tetragonal manganese(II) fluoride (110)/tetragonal hafnium oxide (101) / ML-r2SCAN+rVV10 with HSE06 band edges / E_v(MnF2) - E_v(HfO2) 1.46 eV
In0.25Ga0.75Sb/Zn0.8125Mg0.1875Te on InP(001) / ML-HSE06 + SOC (remark: this method failed a lab check) / E_v(In0.25Ga0.75Sb) - E_v(Zn0.8125Mg0.1875Te) 1.01 eV